Estimates, from a fitted model

For each compound: ML-estimated electrical resistivity ρ [μΩ cm]; ML-estimated melting point T_m [kelvin]; ML-estimated formation enthalpy [eV/atom]; ML-estimated tensile modulus [GPa]
intermetallic Mn₈Ag₅, 31, 1338, 0.05, 111
Cr2Ge2Rh, 140, 1417, -0.28, 175
SeSiZr₂, 71, 2178, -1.3, 183
Rb1.1K0.7Mo6Se6, 130, 1303, -0.75, 44.6
intermetallic TbAl₂Os₃, 90, 2333, -0.39, 213
Mg₂B₂Al₀.₉Be₀.₁Rh₅, 16, 1782, -0.69, 241
intermetallic NaSr, 21, 617, -0.02, 9.5
intermetallic SrLi₂Mn₂Sn₂, 340, 1187, -0.37, 66
intermetallic NdWIn, 130, 1669, -0.21, 102
sodium potassium molybdenum selenide (Na₁.₇₆₄K₀.₀₃₆Mo₆Se₆) (P6₃/m), 100, 1251, -0.69, 52
lutetium germanide (LuGe), 41, 1990, -0.9, 153
VN0.7Sb0.3, 140, 1905, -0.8, 218
cobalt oxide (Co₂O), 55, 1550, -0.69, 121
AlCYb₃, 120, 1333, -0.37, 94
intermetallic BaCd₃, 47, 945, -0.29, 47.8
intermetallic Na₄Ga₂₄, 33, 549, -0.10, 54
praseodymium nickel copper silicide (PrNi₂Cu₂Si), 42, 1361, -0.43, 143
lanthanum aluminum silicide (LaAl₀.₂₃Si₁.₇₇), 50, 1693, -0.69, 114
HfGeBr, 90, 1376, -1.0, 83
intermetallic BaCo₂In₉, 28, 920, -0.19, 76
YbRu2S, 90, 1914, -0.78, 162
intermetallic TiCr₂AlNi₂, 120, 1518, -0.30, 213
lanthanum osmium silicide (La₂Os₇Si₃) (P6/mmm), 160, 2409, -0.41, 218
intermetallic ErGaSr₂, 80, 1079, -0.30, 32.2